These calculated values have been blurred a little, so none is exact

approximate HSE06 predicts that a complex of O at a N site and O replacing a N atom in hexagonal BN has a ε(0/-1) − E_V of 4.71 eV. approximate HSE06 predicts that the Zr_Al-Zr_Al pair in sapphire (Al2O3) has a 0/-1 charge-state transition energy above the VBM of 6.84 eV.